Learned estimates of DFT results for real and hypothetical materials (not simulated directly):

We ran ML-r2SCAN with HSE06's shift on glassy Ge40S5Sb16Te39 (remark: a learned potential made the glass; this method failed a lab check) and found that its estimated Tauc optical gap is 0.38 eV.

We ran ML-r²SCAN on an AuAl2/GaN (10-10) stack and found that its interfacial energy per unit area (γ_int) is 0.78 J/m².

When Vac_Se in NiSrZn2O2Se2 (P3m1) is calculated with ML-r2SCAN with HSE06 band edges (remark: further charges may be stable), the (0/−1) thermodynamic transition level above the valence band edge is 1.95 eV.

When a Zr2Si/InGaAs2 (110) stack is calculated with ML-r²SCAN, the interfacial energy per unit area (γ_int) is 0.27 J/m².